Estimated by a model fitted to DFT

compound	space group	case	theory	result
Si	Fd-3m	La_Si bound to a nearest-neighbour Si vacancy in charge state +3, diamond-cubic	ML-predicted HSE06	long-range migration barrier 2.4 eV
ZrO2	P42/nmc	migration of interstitial Sn, tetragonal, charge +4	ML-predicted r2SCAN	migration enthalpy 2.61 eV
SiC	F-43m	Ta on the C site paired with a C vacancy in charge state 0, 3C	ML-estimated r2SCAN	migration barrier 5.43 eV
TiO2	I41/amd	interstitial Co in charge state +1, anatase	surrogate HSE06	migration enthalpy 0.86 eV